Output of a DFT surrogate for possibly hypothetical materials.

La2Au2Bi (P4/mbm) by ML-r²SCAN -> plasma frequency 3.56 eV
GaNp4NS2 (P2/m) by ML-r²SCAN -> plasma frequency 1.65 eV